## Sr3GeO [Pnma], B on Ge's site
ML-r2SCAN+rVV10 with HSE06 band edges results
remark: further charges may be stable
(0/-) thermodynamic transition level above the valence band edge: 0.30 eV

## AlGeP [P3m1], C on P's site
ML-r2SCAN with HSE06 band edges results
remark: further charges may be stable
(0/-) thermodynamic transition level above the valence band edge: 0.05 eV

## Sb2S3 [Pnma], W on Sb's site
ML-r2SCAN+rVV10 with HSE06 band edges results
remark: further charges may be stable
(0/-) thermodynamic transition level above the valence band edge: 1.36 eV

## AlSiAsGe [I212121], Ga on Ge's site
ML-r2SCAN with HSE06 band edges results
remark: further charges may be stable
(0/-) thermodynamic transition level above the valence band edge: 0.03 eV